Values estimated by a neural network for materials that may not exist

- cubic InZnAg3 [P213]: ML-r²SCAN shear modulus 21.7 GPa
- orthorhombic Zr2Be5Si3N10 [Pna21], (110) surface: ML-r²SCAN E_vac − E_VBM 5.29 eV
- cubic PdTiSi [F-43m], (110) surface: ML-r²SCAN surface energy per unit area 2.08 J m-2
- TlMoF6 [C2/m]: ML-r²SCAN hole effective mass mp* 5.3 m_e
- GaCuBC [P4/nmm], (001) surface: ML-RPBE RPBE-calculated adsorption energy E_ads for OH -0.48 eV
- Al0.375Ga0.625N–In0.25Ga0.75N heterointerface (substrate: GaN(0001)): ML-HSE06 + spin-orbit coupling (remark: this method failed a lab check) band offset VBM(Al0.375Ga0.625N) − VBM(In0.25Ga0.75N) -0.53 eV
- KNbO3/KTa0.5Sb0.5O3 on Ba0.5Pb0.5TiO3(001): an ML model of a dielectric-dependent hybrid + spin-orbit coupling (remark: this method failed a lab check) band offset CBM(KTa0.5Sb0.5O3) − CBM(KNbO3) 1.73 eV
- BaCaSiO3(CN2) [Cc]: ML-GW (G0W0 from r2SCAN) predicted band gap Eg 6.81 eV
- trigonal Al2GaP3 [P3m1], temperature: 300: ML-r2SCAN+rVV10 direction-averaged phonon thermal conductivity of the isotopically pure crystal at 300 K from the Boltzmann transport equation with r2SCAN 56 W/mK
- triclinic LaCaBaSbO6 [P-1]: ML-r²SCAN bulk modulus K 124 GPa
- Si4LaPt3 [P4/mmm], (001) surface: ML-RPBE E_ads(H) from RPBE -0.30 eV
- trigonal CdCa2Cl6 [P-3]: ML-r2SCAN+rVV10 predicted band gap Eg 4.72 eV
- Y3CrSi2BO13 [P2/m]: ML-r²SCAN hole effective mass mp* 7.3 m_e
- non-crystalline scandium aluminum hafnium oxide (Al/(Sc+Al+Hf) = 0.33, Hf/(Sc+Al+Hf) = 0.28): ML-r2SCAN+rVV10 (remark: a learned potential made the glass) tensile modulus 145 GPa
- tetragonal RuFeY2 [I4/mmm]: ML-r²SCAN plasma frequency ωp 3.07 eV
- tetragonal Fe2SrSi2 [I4/mmm]: ML-r²SCAN electrical resistivity at 300 K 49 micro-ohm cm
- orthorhombic MgNa2Cl4 [Pnma]: ML-r²SCAN hole effective mass mp* 4.6 m_e
- a-SiO2/a-HfO2 heterostructure with a ternary oxide interlayer of 50 cation% Ra and 50 cation% Zr at a cation sheet density of 3.6×10¹⁴ cm⁻²: ML-r²SCAN (remark: a learned potential made the glass; this method failed a lab check; the HfO2 is largely crystalline) threshold voltage shift ΔVth -0.739 V
- tetragonal RuCr3Sr8O16 [I422], (112) surface: ML-r2SCAN+U E_vac − E_VBM 3.39 eV
- TeSe3 [P3121], interstitial H: an ML model of the study of a defect (r2SCAN+rVV10, against HSE06's band edges) (remark: further charges may be stable) energy of formation of the defect with the Fermi energy at the gap centre, in the growth limit that favours it 1.50 eV
- hexagonal Ga15Pd [P-6m2]: ML-r²SCAN bulk modulus K 71 GPa
- rhombohedral Te [R-3m], dilute-limit Ru incorporation: ML-r2SCAN+rVV10 enthalpy of dissolution of the solute from its elemental form 0.28 eV
- 1L h-BN supported on ZrSiSe: ML-r2SCAN+rVV10 with HSE06 band edges (remark: this method failed a lab check) φBn 3.78 eV
- monoclinic Zn2Ba2AsPO [Cm], (010) surface, from the bulk band edges: ML-HSE06 E_vac − E_VBM 3.73 eV